All results below come from a machine-learned surrogate that estimates what the named method would give; none is a calculation or measurement. Some random noise has been added.

Question: For Cd on the W sublattice and one Bi atom in place of a host W atom on neighbouring sites in monolayer WS2, what is the neutral-pair binding energy in ML-estimated HSE06? Answer: about 1.5 eV.
ML-estimated HSE06 neutral-state binding energy for an extra Mo atom between lattice sites immediately neighbouring a single Ti interstitial in cuprite Cu2O: 1.19 eV.
The ML-estimated HSE06 value of the pair binding energy for the nearest-neighbour configuration of a single F interstitial and the Br_O substitutional defect in SnO2 (P42/mnm) (remark: all defects neutral) is 2.07 eV.
Result for H at a site normally held by O as a nearest neighbour of an interstitial Mo atom in Sc2O3 (Ia-3), ML-estimated HSE06 level, neutral-pair binding energy (positive when the pair is more stable than its separate neutral parts): 2.4 eV.
This section concerns the B_i defect next to one Cl atom in place of a host O atom in Y2O3 (remark: all defects neutral), whose pair binding energy in ML-estimated HSE06 is -0.1 eV.
For the 1NN complex of Se on the C sublattice with Bi at a site normally held by C in 4H-SiC, the neutral binding energy (referenced to the two isolated neutral defects, positive if pairing is favoured) expected from ML-estimated HSE06 is -0.23 eV.
